Surrogate-model predictions for materials that may not exist (not first-principles results).

Within ML-DFT-r2SCAN, the C_Au + Au_C antisite pair in Ti3Au3C2 [P-3] (charge: 0) is found to have a total energy change on exchanging the positions of two nearby atoms of 3.9 eV.
The Re_Pd + Pd_Re antisite pair in Pd5Re3 [Pbam] (charge: 0) was studied in ML-DFT-r2SCAN, where its total energy change on exchanging the positions of two nearby atoms equals 0.6 eV.
The Fe_Os + Os_Fe antisite pair in Ca4FeMoOs2O12 [Pca21] (charge: 0) was studied in ML-DFT-r2SCAN, where its total energy change on exchanging the positions of two nearby atoms equals 0.3 eV.
The Ga_Sc + Sc_Ga antisite pair in ScGaO3 [C2/c] (charge: 0) was studied in ML-DFT-r2SCAN, where its total energy change on exchanging the positions of two nearby atoms equals 1.0 eV.
The Al_Hf + Hf_Al antisite pair in Li4Al3Hf3O12I [P-43n] (charge: 0) was studied in ML-DFT-r2SCAN, where its total energy change on exchanging the positions of two nearby atoms equals 1.9 eV.
Within ML-DFT-r2SCAN, As and Fe on each other's sites in LaFe2AsN [Cmcm] (charge: 0) is found to have a total energy change on exchanging the positions of two nearby atoms of 3.6 eV.
Within ML-DFT-r2SCAN, the Co_Hf + Hf_Co antisite pair in Hf3Co [Cmcm] (charge: 0) is found to have a total energy change on exchanging the positions of two nearby atoms of 2.2 eV.
Within ML-DFT-r2SCAN, the Bi_Ca + Ca_Bi antisite pair in Ca4Bi2S [I4/mmm] (charge: 0) is found to have a total energy change on exchanging the positions of two nearby atoms of 5.4 eV.
Within ML-DFT-r2SCAN, the Zr_Ge + Ge_Zr antisite pair in Zr3Ge4Ir2 [C2/m] (charge: 0) is found to have a total energy change on exchanging the positions of two nearby atoms of 2.3 eV.
Ru and Pt on each other's sites in RuPt [Pmma] (charge: 0) was studied in ML-DFT-r2SCAN, where its total energy change on exchanging the positions of two nearby atoms equals 0.1 eV.
Within ML-DFT-r2SCAN, the Cu_Zn + Zn_Cu antisite pair in CuZn2AlS4 [I-42m] (charge: 0) is found to have a total energy change on exchanging the positions of two nearby atoms of 0.3 eV.
Within ML-r2SCAN+U, the Cd_Pt + Pt_Cd antisite pair in CdPtF6 [R-3] (charge: 0) is found to have a total energy change on exchanging the positions of two nearby atoms of 2.8 eV.